A fitted model's guesses for materials that may not exist (not calculations)

Within ML-HSE06 + SOC, the Hg₀.₁₂₅Zn₀.₈₇₅S₀.₃₁₂₅Se₀.₆₈₇₅/AlAs heterojunction on a (001) GaAs substrate (remark: this method failed a lab check) is found to have a ΔE_c (AlAs relative to Hg₀.₁₂₅Zn₀.₈₇₅S₀.₃₁₂₅Se₀.₆₈₇₅) of 0.4 eV.